Estimated by a model fitted to DFT

Task: estimate the surrogate HSE06 result for In on Al's site next to Si on O's site in α-Al2O3 (R-3c).
Answer: binding energy (positive if they attract) (In_Al(0) + Si_O(+6) → In_Al–Si_O(+6)) 0.37 eV

Task: estimate the estimated HSE06 result for a single Mg atom replacing Hf in the first coordination shell of an interstitial O atom in HfZrO4 (Pc) (an ordered alloy).
Answer: binding energy in the neutral charge state 1.7 eV

Q: What does ML-predicted HSE06 give for a vacancy on the O sublattice paired with interstitial Cr at nearest-neighbour distance in hexagonal GeO2?
A: The binding energy (positive if they attract) (Fermi level at mid-gap) is 0.78 eV.

Q: What does estimated DFT-HSE06 give for a carbon substitutional on sulfur complexed with the vanadium interstitial in 2H-molybdenum disulfide?
A: The complex binding energy for (C_S–vanadiumᵢ)⁺ from C_S⁻ + vanadiumᵢ²⁺ (isolated defects minus complex) is 1.98 eV.

Task: estimate the ML-HSE06 result for the 1NN complex of the Hf_Zn substitutional defect with In on the Zn sublattice in zinc-blende ZnSe (F-43m).
Answer: binding energy (positive if they attract) (Fermi level at the valence band's top) -0.61 eV

Task: estimate the ML-predicted HSE06 result for a nearest-neighbor pair of substitutional C on the In sublattice and Be substituting for In in bixbyite In2O3.
Answer: binding energy (attraction positive) for Be_In(0) + C_In(+1) → Be_In–C_In(+1) 1 eV

Task: estimate the estimated HSE06 result for Ca on Ga's site next to Te on O's site in monoclinic Ga2O3.
Answer: binding energy associated with Ca_Ga(-1) + Te_O(+4) → Ca_Ga–Te_O(+3) 2.21 eV

Task: estimate the ML-predicted HSE06 result for Mg at a Si site beside Ag in place of one Si atom in α-quartz SiO2.
Answer: binding energy (positive if they attract) (Ag_Si(0) + Mg_Si(0) → Ag_Si–Mg_Si(0)) 3.11 eV

Q: What does surrogate HSE06 give for a nearest-neighbor pair of Mn substituting for Al and Ca replacing an Al atom in wurtzite AlN?
A: The binding energy with the Fermi level at mid-gap is -0.2 eV.

Q: What does ML-predicted HSE06 give for a nearest-neighbor pair of a Ga_In substitution and a gallium atom occupying an indium site in zinc-blende InP?
A: The binding energy (attraction positive) for Ga_In(0) + Ga_In(0) → Ga_In–Ga_In(0) is -0.06 eV.

Q: What does ML-estimated HSE06 give for Be on Y's site next to Sr on Y's site in C-type Y2O3?
A: The binding energy at E_F = mid-gap is 0.07 eV.

Q: What does estimated HSE06 give for a nearest-neighbor pair of I on the O site and B on the Cu site in cuprite Cu2O?
A: The binding energy (positive if they attract) (B_Cu(0) + I_O(0) → B_Cu–I_O(0)) is 1.42 eV.

Task: estimate the ML-estimated HSE06 result for the La-on-Sn substitution and the Ni_i defect on neighbouring sites in rutile SnO2 (P42/mnm).
Answer: charge-conserving binding energy for La_Sn(-1) + Ni_i(+1) → La_Sn–Ni_i(0) 0.77 eV

Q: What does ML-predicted HSE06 give for one B atom in place of a host Hf atom and Br at a site normally held by O side by side in polar orthorhombic HfO2?
A: The binding energy (positive if they attract) (B_Hf(-1) + Br_O(-1) → B_Hf–Br_O(-2)) is 2.2 eV.

Q: What does surrogate HSE06 give for a vacancy on the S site paired with a F interstitial in 2H-WS2 (P63/mmc)?
A: The binding energy in the neutral charge state is 0.78 eV.

Task: estimate the ML-HSE06 result for a nearest-neighbor pair of a Fe_i interstitial and an extra, interstitial Be atom in wurtzite GaN (P63mc).
Answer: stabilization energy of the pair in Be_i(+2) + Fe_i(+1) → Be_i–Fe_i(+3) -0.73 eV